compound; symmetry; system; theory; remark; result
Si3N4; P2/m, #10; -; ML-DFT (r2SCAN); -; lattice contribution to the thermal conductivity at 300 K (directional average, single isotope per element, r2SCAN + BTE) 136 W/(m K)
(130) BiNi2O6Nb surface; Cmcm, #63; -; ML-RPBE; -; adsorption energy of CO calculated with the RPBE functional -0.46 eV
(101) Ba2GeS4 surface; Pnma, #62; from the bulk band edges; ML-r2SCAN+rVV10; -; valence band maximum below the vacuum level 5.16 eV
amorphous Nb–Si–Ta–O (15.5 at.% Nb, 12.8 at.% Si, 2.1 at.% Ta and 69.6 at.% O); -; -; ML-r2SCAN+rVV10; a learned potential made the glass; per-atom formation energy -2.90 eV per atom
Ba2Ge; Pnma, #62; calcium-for-barium substitution (Ca_Ba); ML-r2SCAN with HSE06 band edges; further charges may be stable; (+1/0) thermodynamic transition level above the valence band edge 0.01 eV
RhPt4Ga4Y2; P4mm, #99; -; ML-DFT (r2SCAN); -; ħω_p 4.47 eV
IrGeO4; P1; -; ML-DFT (r2SCAN); -; estimated energy band gap 0.00 eV
Cu2LaSr2O7; I4/mmm, #139; -; ML-hybrid DFT (HSE06); -; estimated energy band gap 0.00 eV
Sn2Pd3Ca; P6/mmm, #191; -; ML-DFT (r2SCAN); -; G 35.5 GPa
Mo(110)/single-layer arsenene junction; -; -; ML-r2SCAN+rVV10 with HSE06 band edges; this method failed a lab check; n-type SBH 0.83 eV
PdSn3/In2AsP(110); -; -; ML-r2SCAN with HSE06 band edges; this method failed a lab check; n-type SBH 0.03 eV
rock-salt MgO(100) covered by hexagonal Zn(0001), lattice match 2; -; -; ML-r2SCAN+rVV10 with HSE06 band edges; this method failed a lab check; n-type SBH 3.53 eV
β-Al1.5In0.25Ga0.25O3/β-(Al0.375Ga0.625)2O3 heterojunction grown on β-Al0.5Ga1.5O3(−201); -; -; an ML model of a dielectric-dependent hybrid + SOC; this method failed a lab check; conduction band discontinuity ΔEc (positive if higher in β-Al0.75Ga1.25O3) -0.41 eV
NbTaCuTe4; Pm, #6; -; ML-DFT (r2SCAN); -; B0 57 GPa
Zn5MgS6; P31m; (10-10) surface; ML-DFT (r2SCAN); -; valence band maximum below the vacuum level 6.39 eV
WLaSr3N5; Cmcm, #63; -; ML-DFT (r2SCAN); -; electron effective mass 0.70 mₑ
Na3Sc8Zr3S16; P63/mmc; (10-13) surface; ML-DFT (r2SCAN); -; WF 3.62 eV
Nb2Ca4O9; P2_1/c, #14; lithium-for-calcium substitution (Li_Ca), in the growth environment that most promotes this defect; ML-r2SCAN with HSE06 band edges; further charges may be stable; defect formation energy E^f for a mid-gap Fermi level 0.28 eV
hexagonal Hf5Al3N(0001)/trigonal BaSb2O6(10-11) stack; -; -; ML-r2SCAN+rVV10; this method failed a lab check; work per unit area to separate the interface into two free surfaces 4.30 J/m²
amorphous Si–Y–Al–Ti–O–N (16 at.% Si, 13.2 at.% Y, 8.4 at.% Al, 2.4 at.% Ti, 42 at.% O and 18 at.% N); -; -; an ML model of a learned potential; -; density ρ 3.75 g cm⁻³
amorphous Hf56Y25Al19 oxynitride with 43% N; -; -; ML-r2SCAN+rVV10; a learned potential made the glass; density ρ 7.65 g cm⁻³
Ta2BiO7; C2/c; -; ML-r2SCAN+U+rVV10; -; ΔHf -2.55 eV per atom
MnRhCo6; Fm-3m; -; ML-DFT (r2SCAN); -; B0 191 GPa
W in the Pt matrix (T = 800 K); -; -; ML-DFT (r2SCAN); -; grain boundary segregation free energy -0.02 eV
MgTiN2; I-42d; Ti on N's site; ML-r2SCAN with HSE06 band edges; further charges may be stable; (+1/0) thermodynamic transition level above the valence band edge 2.54 eV
Pt2TiOs; Fm-3m; (210) surface; ML-DFT (r2SCAN); -; WF 4.66 eV
cubic NbO(100)/cubic YSe(100) stack; -; -; ML-r2SCAN+rVV10; this method failed a lab check; work per unit area to separate the interface into two free surfaces 1.88 J/m²
MoSe2Cl12; Fdd2, #43; -; ML-r2SCAN+U+rVV10; -; hole mass 8.6 mₑ
κ-Al2O3; -; magnesium-for-aluminum substitution (Mg_Al); ML-r2SCAN with HSE06 band edges; further charges may be stable; (0/-1) thermodynamic transition level above the valence band edge 1.81 eV
NaCuF5; C2/c; -; ML-DFT (r2SCAN); -; hole mass 0.96 mₑ
NiAl(110)/NaCl(001) stack; -; -; ML-r2SCAN+rVV10; this method failed a lab check; reversible work per unit area to separate the interface into two free surfaces 0.25 J/m²
a-Er0.7La0.3O1.5–single-layer MoTe2 interface; -; -; ML-r2SCAN with hybrid band edges; "a learned potential made the glass; this method failed a lab check; 4f levels left out"; CBO (barrier for electrons) 2.93 eV